ML-r2SCAN meta-GGA gives Mg2HgZnS4 (P-42_1m, no. 113) (temperature: 300) a directionally averaged lattice thermal conductivity κ_l at 300 K for a monoisotopic composition (Peierls–Boltzmann equation, r2SCAN) of 4 W/m-K.
ML-r2SCAN with HSE06's shift gives amorphous Nb77Ge23 oxide (remark: a learned potential made the glass; this method failed a lab check) a predicted Tauc optical gap of 4.3 eV.
ML-r2SCAN+rVV10 predicts that C18H18N4O10S2 (P-1, no. 2) has a predicted E_g of 2.4 eV.
ML-GW (G0W0@r2SCAN) gives Na5GeAs3 (P21/c) a predicted E_g of 1.7 eV.
ML-DFT (PBEsol) predicts that Ni7Ru (Fm-3m) has an E_form of 0.1 eV atom⁻¹.
ML-r2SCAN+rVV10 with HSE06 band edges gives cubic MgSe2(100) on a tetragonal InGaAs2(100) [zincblende (110)] substrate, lattice match 3 a valence band offset ΔE_v (positive if lower in InGaAs2) of -0.8 eV.
ML-HSE06+SOC predicts that the Hg0.375Mg0.625S0.8125Se0.1875/AlGaSb (Al content 37.5%) heterojunction grown on InP(110) (remark: this method failed a lab check) has a valence band offset ΔE_v (positive if lower in Al0.375Ga0.625Sb) of -2.1 eV.
ML-r2SCAN+rVV10 with HSE06 band edges gives Cr(110) bonded to 4H-structured SiC(11−20) a Schottky barrier height for electrons of 1.3 eV.